Estimates, from a fitted model

Each compound, then its ML-estimated Debye temperature [K]
PtBr$_{2}$, 123
Se$_{4}$VAl$_{2.5}$Sm$_{0.5}$ [Pmmm, No. 47], 282
CaCu$_{2}$SnS$_{2}$Se$_{2}$, 234
Mg0.7Ti0.09Al0.06Li0.15B2, 982
Mn$_{2}$InAu, 211
Ba2Zr2TlHS8, 216
Nb$_{2}$MoS$_{8}$, 257
Mg2N, 572
ScPd$_{2}$P, 252
Zr$_{2}$GaBiRh$_{2}$, 259
FeNiP$_{2}$, 546
Ca$_{2}$Ni$_{3}$Ag, 291
NdSc$_{0.9}$Sb$_{0.85}$Ge$_{0.15}$, 253
Sc$_{6}$MoSb$_{2}$ [P-62m, No. 189], 321
LiCa2AlSn2, 306
Rb$_{5}$Mn$_{2}$S$_{5}$, 189
CeFeSi$_{3}$, 427
KSe2Au3, 107
Tm$_{26}$Ru$_{8}$In$_{8.92}$Tl$_{0.08}$, 214
La3O4, 329
Ge$_{4}$Ir$_{2}$O [Fd-3m, No. 227], 282
B6Ga3.5Co19.5, 463
ErP2Pr2, 263
CuMnAs0.6P0.4, 294